Estimates, from a fitted model

For each compound: ML-estimated lattice constant c [Å]; ML-estimated thermal conductivity [W/m·K]
ReGeAs (P4/nmm, no. 129) is 5.8 10
Nd2EuHO4 (P4/mmm, no. 123) is 8.7 2.2
Sr0.4Ca0.6As2Co1.9 (I4/mmm) is 12.2 12
CrPr2O6 (I-4c2, no. 120) is 9.3 2.7
PbFCl-type NdSeF is 7.5 2.7
Re2ErBa3O9 (P6_3/mmc, no. 194) is 11.7 1.9
SiAg3F7 (P4/mbm, no. 127) is 6.4 0.72
LuFe1.64Co0.36Si2 (I4/mmm, no. 139) is 11.0 10
FeCo0.7Ru0.3 (P4/mmm) is 5.2 75
Na2Si3SnO9 (P-3c1, no. 165) is 11.0 3.0
SnZr2Ge (P6_3/mmc, no. 194) is 11.3 18
BiKGe (P4/nmm, no. 129) is 10.6 4.0
Sn2NaP2 (I4/mmm, no. 139) is 23.3 6.3
O6SrTiW (P312, no. 149) is 6.2 2.7
CeSb2IO4 (P4/mmm, no. 123) is 10.7 1.8
NdB2Rh2C (I4/mmm, no. 139) is 10.2 19